Surrogate-model predictions for known or invented materials:

Compound	Symmetry	Theory	Modulus of rigidity [GPa]
Sn6TiBi	Pm-3	ML-r2SCAN	23